Estimates, from a fitted model

For each compound: ML-estimated high-frequency dielectric constant; ML-estimated dielectric constant
Cs2Sm9In3TeS18: 5.9 15.9
Ba2Ni(BrO)2: 3.91 10.8
InGaF6: 2.10 6.1
CrI: 6.6 9.2
AgBi0.07Se2Sn0.93: 15.7 35.5
GaCI6: 4.61 5.5
Sc2SbPO8: 3.58 12.3
BaBiGaO4: 3.91 16.8
Na2BaO2: 3.25 15.0
LuClO4: 2.84 7.4
MoMn2As12: 20.5 27.2
Zn3Bi12Sb2Se3S21: 12.6 73
Sn0.66TePb0.34: 43.1 378
Ag3Sb4H5O14: 3.50 10.8
H3Yb: 7.3 13.6
samarium(III) hydride (SmH3): 7.5 18.3
SrCaVO4: 4.77 39.3
Zr0.97Se1.95O0.05: 9.7 39.3
Rb6BeSe4: 3.45 7.5
Ga0.1Sr4.9CaO6: 3.49 15.2
NiLa2Se4: 10.1 24.0
CdSe0.74S0.26: 5.9 9.4
KHgBr3: 3.58 12.7
Ca3MoO6: 4.17 18.4
SnAs2Se6: 10.3 22.8
RbSnAuS3: 5.4 10.6
CaZr4Cu3O12: 5.1 45.4
Rb4Ni6PbS9: 5.9 11.5
RbCsICl: 2.65 5.9
Ni0.34Zn0.66Fe2O4: 5.0 15.2
CsLaSe2: 4.84 11.0
K7MnBr9: 2.63 5.4